Surrogate-model predictions for possibly hypothetical materials.

Compound	Theory	Remark	Electron Schottky barrier [eV]
Mg(0001)/SnSe2 monolayer junction	ML-r2SCAN+rVV10 with HSE06 band edges	this method failed a lab check	0.09
monolayer InSe on graphite	ML-r2SCAN+rVV10 with HSE06 band edges	this method failed a lab check	0.45
CoSi2(111)/ZrSe3 monolayer junction	ML-r2SCAN+rVV10 with HSE06 band edges	this method failed a lab check	0.33
In(001)/WSe2 monolayer junction	ML-r2SCAN+rVV10 with HSE06 band edges	this method failed a lab check	0.67
ZrSiTe/BiOI monolayer junction	ML-r2SCAN+rVV10 with HSE06 band edges	this method failed a lab check	0.10
WSi2(110)/MoS2 monolayer junction	ML-r2SCAN+rVV10 with HSE06 band edges	this method failed a lab check	0.50
monolayer BiOCl on Mg(10-10)	ML-r2SCAN+rVV10 with HSE06 band edges	this method failed a lab check	-0.52
Ag(100)/HfS2 monolayer junction	ML-r2SCAN+rVV10 with HSE06 band edges	this method failed a lab check	0.25
Rh(111)/TiS3 monolayer junction	ML-r2SCAN+rVV10 with HSE06 band edges	this method failed a lab check	0.21
NbC(100)/phosphorene monolayer junction	ML-r2SCAN+rVV10 with HSE06 band edges	this method failed a lab check	0.17
Ir(100)/MoSe2 monolayer junction	ML-r2SCAN+rVV10 with HSE06 band edges	this method failed a lab check	0.93
monolayer MoSi2N4 on ZrC(100)	ML-r2SCAN+rVV10 with HSE06 band edges	this method failed a lab check	0.18
monolayer SnS2 on Ta2Se	ML-r2SCAN+rVV10 with HSE06 band edges	this method failed a lab check	0.20
Td-MoTe2/Sb2Te3 monolayer junction	ML-r2SCAN+rVV10 with HSE06 band edges	this method failed a lab check	0.32
TaSe2/ZrNCl monolayer junction	ML-r2SCAN+rVV10 with HSE06 band edges	this method failed a lab check	0.99
Pt3Sn(111)/HfS2 monolayer junction	ML-r2SCAN+rVV10 with HSE06 band edges	this method failed a lab check	0.44
Cd(0001)/SnS monolayer junction	ML-r2SCAN+rVV10 with HSE06 band edges	this method failed a lab check	0.73
monolayer WSi2N4 on Sb(0001)	ML-r2SCAN+rVV10 with HSE06 band edges	this method failed a lab check	1.22
Nb(100)/MoSe2 monolayer junction	ML-r2SCAN+rVV10 with HSE06 band edges	this method failed a lab check	0.76
AuAl2(111)/antimonene monolayer junction	ML-r2SCAN+rVV10 with HSE06 band edges	this method failed a lab check	0.73
Mg(0001)/MoSSe monolayer (S side down) junction	ML-r2SCAN+rVV10 with HSE06 band edges	this method failed a lab check	0.30
IrTe2/ZrS3 monolayer junction	ML-r2SCAN+rVV10 with HSE06 band edges	this method failed a lab check	0.43
monolayer MoSSe (S side down) on Zr(0001)	ML-r2SCAN+rVV10 with HSE06 band edges	this method failed a lab check	0.74
NiSi2(111)/PbI2 monolayer junction	ML-r2SCAN+rVV10 with HSE06 band edges	this method failed a lab check	0.23